Approximate values from a learned model for known or invented materials (not simulated directly)

Al0.875Ga0.125As0.6875P0.3125/Zn0.9375Mg0.0625S0.3125Se0.6875 on GaAs(001) by ML-HSE06+SOC (remark: this method failed a lab check) => ΔE_c (Zn0.9375Mg0.0625S0.3125Se0.6875 relative to Al0.875Ga0.125As0.6875P0.3125) -0.03 eV
Si0.59375Ge0.375Sn0.03125/Ge0.75Si0.25 interface, (001) orientation, at the in-plane lattice constant of Si0.46875Ge0.53125 by ML-HSE06+SOC (remark: this method failed a lab check) => ΔE_c (Si0.25Ge0.75 relative to Si0.59375Ge0.375Sn0.03125) 0.21 eV
Ge0.59375Si0.40625/Ge0.125Si0.875 interface, (001) orientation, at the in-plane lattice constant of Si0.3125Ge0.6875 by ML-HSE06+SOC (remark: this method failed a lab check) => ΔE_c (Si0.875Ge0.125 relative to Si0.40625Ge0.59375) -0.45 eV
Ga0.125In0.875As/MgTe0.1875Se0.8125 interface, (001) orientation, at the in-plane lattice constant of GaSb by ML-HSE06+SOC (remark: this method failed a lab check) => ΔE_c (MgSe0.8125Te0.1875 relative to In0.875Ga0.125As) 1.40 eV
In0.5Ga0.5As0.9375P0.0625/Al0.1875In0.8125As interface, (001) orientation, at the in-plane lattice constant of InP by ML-HSE06+SOC (remark: this method failed a lab check) => ΔE_c (In0.8125Al0.1875As relative to In0.5Ga0.5As0.9375P0.0625) 0.06 eV
Mg0.5625Hg0.4375Se/GaAs0.4375P0.1875Sb0.375 interface, (110) orientation, at the in-plane lattice constant of InP by ML-HSE06+SOC (remark: this method failed a lab check) => ΔE_c (GaAs0.4375P0.1875Sb0.375 relative to Hg0.4375Mg0.5625Se) 0.28 eV
In0.6875Al0.125Ga0.1875As/Al0.1875In0.8125As interface, (001) orientation, at the in-plane lattice constant of In0.81Al0.19As by ML-HSE06+SOC (remark: this method failed a lab check) => ΔE_c (In0.8125Al0.1875As relative to In0.6875Al0.125Ga0.1875As) 0.07 eV
Sn0.0625Si0.9375/AlSb0.3125As0.6875 interface, (110) orientation, at the in-plane lattice constant of InP by ML-HSE06+SOC (remark: this method failed a lab check) => ΔE_c (AlAs0.6875Sb0.3125 relative to Si0.9375Sn0.0625) 0.76 eV
Al0.4375In0.5625P/AlSb0.3125As0.6875 interface, (001) orientation, at the in-plane lattice constant of GaSb by ML-HSE06+SOC (remark: this method failed a lab check) => ΔE_c (AlAs0.6875Sb0.3125 relative to In0.5625Al0.4375P) 0.12 eV
GaAs/In0.25Al0.75P0.8125Sb0.1875 interface, (001) orientation, at the in-plane lattice constant of GaP by ML-HSE06+SOC (remark: this method failed a lab check) => ΔE_c (In0.25Al0.75P0.8125Sb0.1875 relative to GaAs) -0.51 eV
GaAs/Ga0.75Al0.25P interface, (001) orientation, at the in-plane lattice constant of Al0.375Ga0.625As by ML-HSE06+SOC (remark: this method failed a lab check) => ΔE_c (Al0.25Ga0.75P relative to GaAs) -0.02 eV
In0.125Ga0.875As/Hg0.25Zn0.75Se on GaAs0.625P0.375(110) by ML-HSE06+SOC (remark: this method failed a lab check) => ΔE_c (Hg0.25Zn0.75Se relative to In0.125Ga0.875As) -0.32 eV